Estimated by a model fitted to DFT

carborundum (F-43m), migration of the Sn interstitial, 3C, q = 0 | ML-predicted r2SCAN meta-GGA | migration barrier 2.68 eV